Surrogate-model predictions for materials that may not exist

ML-r2SCAN with HSE06's shift predicts that Sr-doped HfO2 glass (23 cation % Sr) (remark: a learned potential made the glass; this method failed a lab check) has an estimated Tauc gap of 5.54 eV.
ML-r2SCAN+rVV10 predicts that FrLaBr4 in #10 has a formation energy of -2.16 eV per atom.
ML-DFT (PBEsol) gives RuMg2Si6 in #71 a resistivity at 300 K of 39.2 μΩ cm.
ML-HSE06 with spin-orbit coupling gives AgZn2InSe4 in #82 an estimated band gap of 1.36 eV.
ML-r2SCAN with HSE06 band edges gives the Co interstitial in RbBaSbO4 in #62 (remark: further charges may be stable) a transition level above valence band (+1/0) of 3.71 eV.
ML-r2SCAN meta-GGA predicts that CoRuIr2 in #123 has a plasma frequency of 6.25 eV.
ML-r2SCAN meta-GGA predicts that a neutral Co-site vacancy in CoIr2 in #189 (Co-rich) has a formation energy of 1.50 eV.
ML-r2SCAN meta-GGA gives Hf-Sr-Al-Ba-O glass (cation ratio Hf:Sr:Al:Ba = 42:34:14:10) (remark: a learned potential made the glass) a static dielectric constant of 14.2.
an ML model of the study of adsorption in HSE06 (starting from r2SCAN's structures) gives CaEr6O4(PO4)4(001) surface in #2 an adsorption energy of OH by HSE06 of 1.77 eV.
ML-r2SCAN meta-GGA gives PtPdP(302) surface in #62 a surface energy of 0.87 J/m².
ML-r2SCAN meta-GGA gives a dilute Ag impurity in body-centered cubic wolfram a heat of solution from its element of 2.68 eV.
ML-r2SCAN meta-GGA predicts that TeAl3(120) surface in #2 has a work function of 4.04 eV.
ML-r2SCAN+rVV10 gives Na(110) on a Sr2B2O5(001) substrate (remark: this method failed a lab check) a work of separation of 0.49 J/m².
ML-r2SCAN meta-GGA predicts that La4Gd2O9 in #164 has a mean electron effective mass of 0.90 electron masses.
ML-r2SCAN meta-GGA predicts that Ra3Sc2IrO9(10-13) surface in #164 has an ionization potential of 4.41 eV.
ML-HSE06 hybrid DFT gives sodium tetrasilicate in #176 an estimated band gap of 6.77 eV.
ML-r2SCAN meta-GGA predicts that Hf-Ta-Y-La-O glass (cation ratio Hf:Ta:Y:La = 57:27:11:5) (remark: a learned potential made the glass) has a static dielectric constant of 19.5.
ML-r2SCAN+rVV10 with HSE06 band edges predicts that the Ni(111)/BiGaO3(001) interface (remark: this method failed a lab check) has an electron barrier of 0.86 eV.
ML-r2SCAN+rVV10 predicts that Si-La-Y-Al-O glass (cation ratio Si:La:Y:Al = 43:24:19:14) (remark: a learned potential made the glass) has a formation energy of -3.41 eV/atom.
ML-r2SCAN meta-GGA gives SmWO4Br in #2 a hole mass of 1.20 m_e.
ML-r2SCAN+rVV10 with HSE06 band edges gives Au(001) on ZnF2(100) (rutile structure) an electron barrier of 1.15 eV.
ML-r2SCAN meta-GGA gives a dilute Ta impurity in fcc metallic rhodium a heat of solution from its element of -2.29 eV.
ML-r2SCAN meta-GGA predicts that BaLa2ZnTe4S in #140 has a shear modulus of 25.5 GPa.
ML-r2SCAN with HSE06 band edges predicts that P on Al's site in InAl2P3 in Cc (remark: further charges may be stable) has a transition level above valence band (+1/0) of 1.47 eV.
ML-r2SCAN+rVV10 predicts that Si24.1Ta9.8O52.9N13.2 glass (remark: a learned potential made the glass) has a density of 4.23 g/cm³.
ML-r2SCAN with HSE06 band edges gives a N-site vacancy in Hf2ON2 in #12 (in the growth that favours it most) (remark: further charges may be stable) a formation energy with Fermi level in mid gap of 0.90 eV.
ML-r2SCAN+rVV10 gives the Au–Sc exchange defect in Sc8TaTi2Al5Au10 in #123 (charge: 0) an energy to exchange two nearby atoms of 1.34 eV.
ML-r2SCAN+rVV10 gives the (0001) surface of GaInS3 in P321 an ionization potential of 6.63 eV.
an ML model of a learned potential predicts that gallium-germanium-silicon-tellurium-selenium glass (18 at.% Ga, 16 at.% Ge, 15 at.% Si, 43 at.% Te and 8 at.% Se) has a density of 4.73 g/cm³.
ML-r2SCAN with HSE06's shift predicts that B25.9Sr10.9Hf8.6O29.4N25.1 glass (remark: a learned potential made the glass; this method failed a lab check) has an estimated Tauc gap of 4.11 eV.
ML-r2SCAN+rVV10 predicts that P63/mmc Ho(10-10) on F-43m BeSe(110) (remark: this method failed a lab check) has a work of separation of 1.49 J/m².
ML-r2SCAN+rVV10 gives the Sb–Se exchange defect in PrSbSe in #129 (charge: 0) an energy to exchange two nearby atoms of 2.32 eV.